| compound | space group | functional | remark | result |
|---|---|---|---|---|
| monoclinic Ac6InTe5 | C2/m | ML-r²SCAN+rVV10 | - | B0 52 GPa |
| rhombohedral CaGeS2 | R-3m | ML-r2SCAN | - | shear modulus 41 GPa |
| triclinic NdRb4Sc3Se6Te2 | P-1 | ML-HSE06 | 4f levels left out | estimated VBM–CBM gap 2.0 eV |
| amorphous Al37Bi32Ba31 oxide | - | ML-r²SCAN with HSE06's shift | a learned potential made the glass; this method failed a lab check | estimated Tauc optical gap 3.6 eV |